| Compound | Space group | Case | Method | Remark | Result |
|---|---|---|---|---|---|
| amorphous Ge42Ti28Te17Nb13 oxide | - | - | ML-r2SCAN+rVV10 | a learned potential made the glass | formation energy -2.19 eV per atom |
| Mg₄Mo₇In (101) | Amm2, #38 | - | ML-r2SCAN | - | surface energy γ 1.70 J/m2 |
| Hf₈Nb₁₈AlZnTc₂ | Pmma, #51 | - | ML-r2SCAN | - | ω_p 3.45 eV |
| amorphous SiO2/HfO2 with an oxide layer of 50% Tm and 50% P | - | - | ML-r2SCAN | a learned potential made the glass; this method failed a lab check; the HfO2 is largely crystalline | ΔVt -0.270 V |
| Hf₇SnO₁₅ | P2₁, #4 | 300 K | ML-r2SCAN+rVV10 | - | isotopically pure lattice thermal conductivity 3.23 W/mK |
| HfOs–InP(001) interface | - | - | ML-r2SCAN with HSE06 band edges | this method failed a lab check | electron Schottky barrier 0.31 eV |
| a-Al₀.₆Ta₀.₄O₁.₉/4H-SiC stack | - | - | ML-r2SCAN with hybrid band edges | a learned potential made the glass; this method failed a lab check | conduction band discontinuity (barrier for electrons) 0.66 eV |
| tetragonal V₃B₂(100) on a cubic BN(100) substrate | - | - | ML-r2SCAN+rVV10 with HSE06 band edges | this method failed a lab check | electron Schottky barrier 2.96 eV |
| orthorhombic Co₂Si(001) on a monoclinic Cu₂GeSe₃(010) substrate | - | - | ML-r2SCAN+rVV10 with HSE06 band edges | this method failed a lab check | electron Schottky barrier -0.07 eV |
| BaCoTe3 | P21/m | (10-1) surface | ML-r2SCAN+rVV10 | - | vacuum work function 4.24 eV |
| amorphous Ge₁₉Sb₁₂Se₅₉Te₁₀ | - | - | an ML model of a learned potential | - | ρ_mass 4.51 g cm⁻³ |
| orthorhombic Sr₂Si(100)/rhombohedral NaHoS₂(101̄4) heterointerface | - | - | ML-r2SCAN+rVV10 with HSE06 band edges | 4f levels left out | valence band step from NaHoS₂ to Sr₂Si 2.48 eV |
| Ta₇Sn₂H | I4/mmm, #139 | - | ML-r2SCAN | - | bulk modulus 168 GPa |
| Sc₆TeSe₂ | P2₁/c, #14 | Se vacancy diffusion, path: the easiest | ML-r2SCAN on a learned potential's paths | - | activation energy for migration 2.09 eV |
| Ba₄CaTiWO₁₁ | C2/c, #15 | - | ML-r2SCAN | - | shear elastic modulus 59 GPa |
| Ir(001) on Si2N2O(010) (sinoite structure) | - | - | ML-r2SCAN+rVV10 with HSE06 band edges | - | electron Schottky barrier 4.46 eV |